ML-r2SCAN predicts that ordered Al2AgSe2.5S0.5 [P-1, no. 2] has an electronic permittivity by r2SCAN of 5.5.

ML-r2SCAN gives Lu4Ga6O15 [P1, no. 1] an electronic permittivity of 3.9.

ML-r2SCAN gives SrSn2S4 [Pnma, no. 62] an electronic permittivity by r2SCAN of 6.4.

ML-HSE06 gives Fr2PbF6 [P-3m1, no. 164] an electronic permittivity of 2.3.

ML-r2SCAN predicts that SrAcScZrO6 [P1] has an electronic permittivity of 4.4.

ML-r2SCAN predicts that KNaLiPS4 [I-4, no. 82] has an electronic permittivity of 3.7.

ML-r2SCAN and r2SCAN+rVV10 gives RaTm2Se4 [Pnma] an electronic permittivity of 6.2.

ML-r2SCAN predicts that Be2MoSe2O2 [R-3c, no. 167] has an electronic permittivity by r2SCAN of 8.

ML-HSE06 gives Sr2HfSe2S2 [I4/mmm, no. 139] an electronic permittivity of 6.3.

ML-HSE06 gives Cd8Be8O15S [C2, no. 5] an electronic permittivity of 3.9.

ML-HSE06 gives CdV2O6 (cadmium metavanadate) [P2_1/c, no. 14] an electronic permittivity of 5.5.

ML-r2SCAN+U gives Tl5Mn3Ti3GeSe12 [P-1, no. 2] an electronic permittivity of 10.

ML-r2SCAN predicts that KZnBr3·2H2O [P2_1/c, no. 14] has an electronic permittivity by r2SCAN of 2.7.

ML-r2SCAN predicts that LiZnAsO4 [I-4] has an electronic permittivity by r2SCAN of 2.8.

ML-r2SCAN gives Nd2NCl3 [Pbcn, no. 60] an electronic permittivity by r2SCAN of 4.2.

ML-r2SCAN gives K2Na2ZnP2 [Pmm2, no. 25] an electronic permittivity of 5.2.